Estimates, from a fitted model

Columns: ML-estimated fundamental band gap [eV]; ML-estimated formation enthalpy per atom [eV/at.]; ML-estimated atomic volume Ω [Å³]
LiCoZrO4: 2.4 -2.59 10.5
Ba2As0.76Bi1.24Se5: 1.1 -1.18 30
CsAuCl4 (C2/c): 2.4 -1.09 31
NiO0.88F0.12: 3.8 -1.33 9.6
AlTlBr4: 4.5 -1.26 35
EuLi0.9Ho0.1PSe4: 2.0 -1.14 26
TmCuTeO: 2.0 -2.00 18.1
AuAgHgGeSe4: 0.78 -0.20 25